Surrogate-model predictions

wurtzite gallium nitride, interstitial vanadium atom complexed with the Ga self-interstitial; ML-estimated HSE06 (remark: shallow levels aren't counted); transition level above valence band (+1/0) 2.88 eV
hafnium silicate in No. 141, interstitial vanadium atom complexed with a Hf vacancy; ML-estimated HSE06; binding energy (positive if they attract) (Fermi level at mid-gap) 4.89 eV
monoclinic hafnium oxide, interstitial vanadium atom complexed with an interstitial H atom; ML-estimated HSE06; binding energy (positive if they attract) (H_i(+1) + vanadium_i(+1) → H_i–vanadium_i(+2)) 0.06 eV
CuAu-I ordered InGaAs2 in P-4m2, Sc on In's site next to Si on Ga's site, an ordered alloy; estimated HSE06; binding energy (positive if they attract) (between neutral defects) -0.02 eV
zinc-blende indium phosphide in No. 216, La(In)–Hf(In) complex; ML-estimated HSE06; binding energy (positive if they attract) (Hf_In(+1) + La_In(0) → Hf_In–La_In(+1)) 0.04 eV
monoclinic gallium oxide, Na(Ga)–C(O) complex; ML-estimated HSE06; binding energy (positive if they attract) (C_O(+4) + Na_Ga(-2) → C_O–Na_Ga(+2)) 3.65 eV
cassiterite (tin dioxide), F(O)–C(O) complex; ML-HSE06; binding energy (positive if they attract) (between neutral defects) 1.46 eV
4H-SiC in P63mc, interstitial Cl next to interstitial H; estimated HSE06 (remark: shallow levels aren't counted); transition level below conduction band (+2/0) 1.97 eV
IGZO in No. 10, Ti(In)–Na(Ga) complex, alloy in an ordered configuration; surrogate HSE06 (remark: shallow levels aren't counted); transition level above valence band (+1/0) 0.47 eV
cubic yttrium oxide, Oᵢ–Sb(Y) complex; ML-estimated HSE06; binding energy (positive if they attract) (Sb_Y(+2) + O_i(+1) → Sb_Y–O_i(+3)) -0.49 eV
β-silicon nitride, interstitial He (Heᵢ) diffusion, 2+ charge state; ML-predicted HSE06; migration barrier 0.55 eV
Si2N2O in Cmc21, Ba on Si's site next to interstitial H; ML-estimated HSE06 (remark: shallow levels aren't counted); transition level above valence band (0/-1) 1.89 eV
c-indium oxide, W(In)–S(O) complex; ML-estimated HSE06 (remark: shallow levels aren't counted); transition level above valence band (+7/+5) 0.06 eV
HZO in No. 7, Cuᵢ–Re(Zr) complex, alloy in an ordered configuration; estimated HSE06; binding energy (positive if they attract) (Re_Zr(0) + Cu_i(+1) → Re_Zr–Cu_i(+1)) 0.44 eV
diamond cubic Si in Fd-3m, Ge on Si's site next to interstitial Cl; estimated HSE06; binding energy (positive if they attract) (Ge_Si(0) + Cl_i(+1) → Ge_Si–Cl_i(+1)) -0.05 eV
quartz (silica) in No. 154, interstitial vanadium atom complexed with a Sn substitutional on Si; surrogate HSE06 (remark: shallow levels aren't counted); transition level above valence band (-1/-2) 7.74 eV
tetragonal strontium titanate in No. 140, Zr(Sr)–Nb(Sr) complex; surrogate HSE06; binding energy (positive if they attract) (Nb_Sr(+3) + Zr_Sr(+2) → Nb_Sr–Zr_Sr(+5)) 0.02 eV
zincite (zinc oxide), Hᵢ–Beᵢ complex; ML-estimated HSE06; binding energy (positive if they attract) (Fermi level at mid-gap) -0.84 eV
ZrO2 in P21/c, Se migration by the interstitial mechanism, monoclinic, charge +6; ML-HSE06; migration barrier 2.66 eV
θ-alumina in No. 12, interstitial vanadium atom complexed with an As substitutional on O; estimated HSE06; binding energy (positive if they attract) (As_O(0) + vanadium_i(+2) → As_O–vanadium_i(+2)) 0.81 eV
rhombohedral lanthanum aluminate, interstitial H (Hᵢ) diffusion, 1+ charge state; surrogate r2SCAN; migration barrier 0.48 eV
Y3Al5O12 in Ia-3d, Sb migration by the interstitial mechanism, garnet, charge -1; estimated HSE06; migration barrier 0.7 eV
hexagonal lanthanum oxide in No. 164, Liᵢ–Ba(La) complex; surrogate HSE06; binding energy (positive if they attract) (Ba_La(0) + Li_i(+1) → Ba_La–Li_i(+1)) 0.19 eV
rutile germanium dioxide, interstitial Mo (Moᵢ) diffusion, 2+ charge state; ML-predicted r2SCAN; migration barrier 1.55 eV